# Surrogate-model predictions for known or invented materials

Calculations on Sr2Rh4AuSn3 [P-4m2] with ML-DFT-r2SCAN yield a B of 103 GPa. Calculations on Ba2CaNb4SnO15 [P4bm] with ML-DFT-r2SCAN yield a B of 134 GPa. With ML-r²SCAN+rVV10, we obtain for Li$_2$TeO$_3$ [P321] a B of 33 GPa. Calculations on SrMgZnAu [R3m] with ML-DFT-r2SCAN yield a B of 41 GPa.